Learned estimates of DFT results for real and hypothetical materials

compound  functional  remark  average bond length [angstrom]
melt-quenched amorphous In0.64Zn0.19Mg0.17O1.32  ML-r2SCAN+rVV10  a learned potential made the glass  2.111
amorphous Al73Ta15Ba9Zr3 oxide  ML-r2SCAN+rVV10  a learned potential made the glass  2.002
a-Co0.72Hf0.16W0.12  ML-r²SCAN  a learned potential made the glass  2.649
melt-quenched amorphous hafnium phosphorus oxynitride (P/(Hf+P) = 0.16, N/(N+O) = 0.17)  ML-r2SCAN+rVV10  a learned potential made the glass  2.060
a-Fe0.53Ta0.22B0.25  ML-r²SCAN  a learned potential made the glass  2.532
amorphous Si11Ge8As5Te76  ML-r2SCAN+rVV10  a learned potential made the glass  2.658
melt-quenched amorphous As0.62H0.38 (mass density 2.393 g cm⁻³)  ML-r2SCAN+rVV10  a learned potential made the glass  2.289
melt-quenched amorphous Sr0.04As0.65Sb0.08Se0.23  ML-r2SCAN+rVV10  a learned potential made the glass  2.549